Neural-network predictions for possibly hypothetical materials (not calculations)

According to ML-r2SCAN with HSE06 band edges, the H vacancy (V$_\text{H}$) in triclinic Sc(SeO$_3$)(OH) (#2) (remark: further charges may be stable) has a transition level ε(-1/0) measured from the VBM of 1.92 eV.